Surrogate-model predictions for possibly hypothetical materials.

A vacancy on the tin sublattice in triclinic CaZr3Sn2O11 in P-1, no. 2 (in the growth environment that most promotes this defect) was studied in ML-r²SCAN with HSE06 band edges (remark: further charges may be stable), where its defect formation energy with EF halfway between the VBM and CBM equals 4.1 eV.